Learned estimates of DFT results for materials that may not exist (not calculations)

When Ba$_{3}$Y$_{3}$Al$_{3}$Te$_{8}$Se$_{4}$ [P$\bar{1}$, triclinic] is calculated with ML-r2SCAN with spin–orbit coupling, the r2SCAN gap with the coupling is 1.6 eV.
We ran ML-r2SCAN+rVV10 on NiPtS$_{2}$Br$_{2}$ [P$\bar{3}$m1, trigonal] and found that its hole density of states mass is 3.8 m_e.